orthorhombic PtGa2 (Pnma, orthorhombic); ML-r²SCAN; enthalpy of formation: -0.5 eV/atom
trigonal In2Cu2Y7 (P3_121, trigonal); ML-r²SCAN; enthalpy of formation: -0.3 eV/atom